Estimates, from a fitted model

Each compound, then its ML-estimated Debye temperature [K]
SiBe3, 921
LuTeOs4, 229
Cmcm TbSn0.82Ge1.18, 266
Cd4In3, 143
NaTa3(AsO3)4, 319
F-43m Mg0.94Ga0.06Pd1.25As, 242
V0.71Nb0.29, 324
Cr2Ni12Ge7, 367